Surrogate-model predictions

estimated r2SCAN+rVV10 predicts that Pna21 CdP2(110) on R-3c NaNO3(10-11) has a work per unit area to separate the interface into two free surfaces of 0.56 J m-2.